Surrogate-model predictions

Compound & Method & Remark & W_sep [J m-2] \\
\hline
tetragonal V3B2(201)/cubic RuAl(110) & surrogate r2SCAN+rVV10 & - & 5.6 \\
hexagonal Ta5N6(0001)/cubic MgAu(110) & surrogate r2SCAN+rVV10 & - & 2.3 \\
α-W(100)/cubic Rb2PbCl6(100) & surrogate r2SCAN+rVV10 & this method failed a lab check: work of separation & 1.4 \\
cubic HoTl(111)/cubic HfW2(111) & surrogate r2SCAN+rVV10 & - & 4 \\
Fm-3m NiSi2(111) on Pm-3m CsHgF3(100) & surrogate r2SCAN+rVV10 & this method failed a lab check: work of separation & 2.4 \\
orthorhombic TiSi(110)/half-Heusler YNiSb(110) & surrogate r2SCAN+rVV10 & this method failed a lab check: work of separation & 2.1 \\
4H SiC(0001)A/rhombohedral RbDyO2(0001) & surrogate r2SCAN+rVV10 & - & 0.4 \\
tetragonal Cu2ZnSiTe4(001)/rhombohedral CuGaO2(01-12) & surrogate r2SCAN+rVV10 & - & 0.6 \\
orthorhombic PdGe(011)/cubic VN(100) & surrogate r2SCAN+rVV10 & - & 1.4 \\
full-Heusler Co2FeAl(110)/cubic MgAg(100) & surrogate r2SCAN+rVV10 & - & 2.6 \\
cubic NiAl(111)/rhombohedral double perovskite Ba2BiSbO6(0001) & surrogate r2SCAN+rVV10 & this method failed a lab check: work of separation & 1.2 \\
Pnnm Pd2B(010) on Cmcm InBr(010) & surrogate r2SCAN+rVV10 & this method failed a lab check: work of separation & 1.1 \\